Crystal; Symmetry; System; Theory; Result
Ca₂GaTeO₆ (102̄) surface; P2₁/c, #14; -; ML-r²SCAN+U; surface energy 0.77 J m⁻²
Mn; I-43m; dilute Sb solute; ML-DFT-r2SCAN; solution energy E_sol (elemental solute reference) -0.29 eV
ordered Sc₀.₅Ga₀.₅N; I4̄2d, #122; temperature: 300; ML-r²SCAN+rVV10; isotopically pure average lattice thermal conductivity at 300 K (r2SCAN, BTE) 41 W/m·K
Zn₄SnW₃O₁₂; Cm, #8; -; ML-DD-RSH-CAM with spin-orbit coupling; predicted band gap 2.53 eV